Mo2O14P4Sr [Pnma]
functional: ML-DFT-HSE06
electronic permittivity: 2.90

Zn4OSe3 [P-43m]
functional: ML-DFT-HSE06
electronic permittivity: 5.90

C7H12Ag3N3O6S [P-1]
functional: ML-DFT-r2SCAN
electronic permittivity: 3.11

Cs3In2Rb2Se10Y3 [P1]
functional: ML-r2SCAN and r2SCAN+rVV10
electronic permittivity: 4.76

InO4Sr2 [P21/c]
functional: ML-r2SCAN+U and HSE06
electronic permittivity: 3.49

Cu16Mn6O35Zn4 [P31c]
functional: ML-DFT-HSE06
electronic permittivity: 6.94

Co3LaO6 [Cm]
functional: ML-DFT-HSE06
electronic permittivity: 5.39

Ge2N4Sn [R-3m]
functional: ML-DFT-r2SCAN
electronic permittivity by r2SCAN: 5.62

CeO16Th7 [Fmmm]
functional: ML-DFT-r2SCAN
electronic permittivity by r2SCAN: 4.87

Mn2O7V2 [C2/c]
functional: ML-DFT-HSE06
electronic permittivity: 4.29

Li3S6TiY2 [C2/m]
functional: ML-DFT-r2SCAN
electronic permittivity: 6.05

Bi24O41V2 [P222]
functional: ML-DFT-r2SCAN
electronic permittivity: 5.73

LiBaIrF6 [P21/c]
functional: ML-DFT-HSE06
electronic permittivity: 2.39

F12Sn2TeTi [C2/m]
functional: ML-DFT-HSE06
electronic permittivity: 2.69

CoMgO6Te [P-31c]
functional: ML-DFT-HSE06
electronic permittivity: 4.72

YEu5Ti3MoO18 [C2]
functional: ML-DFT-r2SCAN
electronic permittivity by r2SCAN: 5.62

Fr2Ni3Se4 [Fmmm]
functional: ML-r2SCAN and r2SCAN+rVV10
electronic permittivity: 6.81

CoO3Sr [P-1]
functional: ML-DFT-HSE06
electronic permittivity: 4.87

O6PPb2Ti [P4mm]
functional: ML-HSE06, on the structure from r2SCAN+U
electronic permittivity in HSE06: 4.45

Mg(ClO3)2·H2O [P21/c]
functional: ML-r2SCAN0
electronic permittivity: 2.32

NiO3Zn [P-1]
functional: ML-r2SCAN+U and HSE06
electronic permittivity: 7.52

F7K2Pa [C2/c]
functional: ML-DFT-r2SCAN
electronic permittivity: 2.40

Cr3Fe3KO11 [P21/c]
functional: ML-r2SCAN+U and HSE06
electronic permittivity: 6.12

Mg3Nb6O11 [P-3m1]
functional: ML-DFT-r2SCAN
electronic permittivity by r2SCAN: 7.01